ML estimates

Formula	Symmetry	Case	Functional	Remark	Result
Si6H15C6N2O3	P-1	-	ML-DFT-HSE06	-	estimated band gap 5.60 eV
C$_{22}$H$_{42}$	P$\bar{1}$	(01$\bar{1}$) surface plane, from the bulk band edges	ML-DFT-HSE06	-	ionization energy 5.52 eV
Ti3Ga on amorphous HfO2	-	-	ML-DFT-r2SCAN	a learned potential made the glass	unrelaxed work of separation 3.42 J/m²
K$_{2}$S (110)/rhombohedral Ga$_{2}$O$_{3}$ (01$\bar{1}$2)	-	-	ML-r2SCAN+rVV10	this method failed a lab check	work of separation 0.84 J/m²
TiPt$_{3}$/Si (111) interface	-	-	ML-r2SCAN with HSE06 band edges	this method failed a lab check	electron barrier 0.69 eV
a-Al$_{0.82}$Ca$_{0.1}$Si$_{0.08}$O$_{0.669}$N$_{0.547}$	-	-	ML-r2SCAN+rVV10	a learned potential made the glass	density 3.05 g/cm³
CCPS	C2/c	(33$\bar{1}$) surface plane, from the bulk band edges	ML-DFT-HSE06	-	ionization energy 6.51 eV
ordered Mg$_{0.5}$Zn$_{0.5}$SiP$_{2}$	I$\bar{4}$	-	ML-DFT-r2SCAN	-	electronic permittivity by r2SCAN 8.6
Cu$_{3}$TaS$_{4}$ (110) on Na$_{3}$P (0001)	-	-	ML-r2SCAN+rVV10 with HSE06 band edges	-	valence offset (film less substrate) -1.23 eV
a-HfO$_{2}$–Sr$_{3}$Mo interface	-	-	ML-DFT-r2SCAN	a learned potential made the glass	unrelaxed work of separation 2.67 J/m²
a-B$_{76}$N$_{24}$ (ρ = 3.434 g/cm³)	-	-	ML-DFT-r2SCAN	a learned potential made the glass	static dielectric constant 13.0
RhTi$_{2}$Te$_{6}$	P$\bar{3}$1m	-	ML-r2SCAN+rVV10	-	plasma frequency 2.59 eV
plutonyl sulfate	P$\bar{1}$	-	ML-r2SCAN+rVV10	-	hole mass 8.1 m_e
amorphous Sn62As22Al12Zr4 oxide	-	-	ML-r2SCAN+rVV10	a learned potential made the glass	formation energy -1.92 eV/atom
cadmium telluride	F$\bar{4}$3m	tellurium vacancy diffusion, ion charge: -2, path: the easiest	ML-HSE06 on a learned potential's paths	-	migration barrier 1.32 eV
Ni3Sb2O8	Cm	(20-1) surface	ML-DFT-r2SCAN	-	ionization energy 6.20 eV
(Ba,Cs)O$_{x}$-inserted amorphous SiO$_{2}$/HfO$_{2}$ (inserted cations: 50% Ba, 50% Cs)	-	-	ML-DFT-r2SCAN	a learned potential made the glass; this method failed a lab check; the HfO2 is largely crystalline	threshold shift -1.845 V
AgAlTe2	I-42d	neutral Al vacancy, Al-rich	ML-DFT-r2SCAN	-	defect formation energy 3.17 eV
solid solution of palladium in titanium at a temperature of 550 K	-	-	ML-DFT-r2SCAN	-	free energy of segregation to grain boundaries -0.33 eV
Sc$_{4}$GeTe$_{3}$	Pm$\bar{3}$m	-	ML-DFT-r2SCAN	-	estimated band gap 0.00 eV
ScSbSe2	P-1	(010) surface	an ML model of the study of adsorption in HSE06 (starting from r2SCAN's structures)	-	adsorption energy of CO by HSE06 -0.29 eV
HfNb$_{4}$O$_{8}$	Cmce	-	ML-DFT-HSE06	-	electronic permittivity 7.39
film of Tc (0001) on 6H SiC (0001)B	-	-	ML-r2SCAN+rVV10 with HSE06 band edges	this method failed a lab check	electron barrier 0.85 eV
CuAu(101) on HfO2(210) (polar orthorhombic hafnia structure)	-	-	ML-r2SCAN+rVV10 with HSE06 band edges	-	electron barrier 2.97 eV